Estimated by a model fitted to DFT

Crystal	Method	Remark	Work of separation [J/m²]
Pm-3m LuMg(100) on I-42d AgGaTe2(101)	ML-estimated r2SCAN+rVV10	this method failed a lab check: work of separation	2.4
NbAs(103)/Pb(100)	ML-estimated r2SCAN+rVV10	-	1.05
Pd(100)/Ni3Sn4(20-1)	ML-estimated r2SCAN+rVV10	-	3.28
Hf5Te4(110)/NaI(100)	ML-estimated r2SCAN+rVV10	this method failed a lab check: work of separation	0.34
SrCaGe(100)/PbBr2(100)	ML-estimated r2SCAN+rVV10	-	1.08
ZnSnP2(110)/Mg2Ge(110)	ML-estimated r2SCAN+rVV10	-	1.38
Sr2Ru3O10(10-1)/GaP(100)	ML-estimated r2SCAN+rVV10	this method failed a lab check: work of separation	2.29
Co2Al9(101)/Ti3AlC2(0001)	ML-estimated r2SCAN+rVV10	-	4.1
Fe3Al(111)/Pm(0001)	ML-estimated r2SCAN+rVV10	-	3.07
YGe3(021)/AlB2(0001)	ML-estimated r2SCAN+rVV10	-	1.89
Ag3Sn(001)/CaO2H2(0001)	ML-estimated r2SCAN+rVV10	this method failed a lab check: work of separation	0.36
NbB2(0001)/Tc(10-11)	ML-estimated r2SCAN+rVV10	-	5.95
Mo2C(101)/ZrTe5(010)	ML-estimated r2SCAN+rVV10	-	1.79
Al(111)/Fe3Al(100)	ML-estimated r2SCAN+rVV10	-	3.59
ScPd3(100)/V(100)	ML-estimated r2SCAN+rVV10	-	4.11
MoSi2(110)/LaYO3(110)	ML-estimated r2SCAN+rVV10	this method failed a lab check: work of separation	1.38
TiAl(101)/MgB-terminated aluminium diboride-structured MgB2(10−14)	ML-estimated r2SCAN+rVV10	this method has passed no lab check, and failed one on pairs that react	2.74
Nb3Au(100)/TaO2(110)	ML-estimated r2SCAN+rVV10	-	2.59
MnGa(001)/CuGaSe2(103)	ML-estimated r2SCAN+rVV10	this method failed a lab check: work of separation	2.3
TiSi2(001) [Cmcm]/hexagonal CdS(10-10)	ML-estimated r2SCAN+rVV10	this method failed a lab check: work of separation	0.98
Mo(110)/rutile-structured SnO2(101)	ML-estimated r2SCAN+rVV10	this method failed a lab check: a work of adhesion's change between two substrates	3.83
Ta(110)/B-terminated aluminium diboride-structured NbB2(0001)	ML-estimated r2SCAN+rVV10	this method has passed no lab check, and failed one on pairs that react	6.62
FePd(101)/HgCdTe2(100) [zincblende (110)]	ML-estimated r2SCAN+rVV10	this method failed a lab check: work of separation	1.56
Pm-3m LaB6(111) on P6222 NbGe2(0001)	ML-estimated r2SCAN+rVV10	-	2.29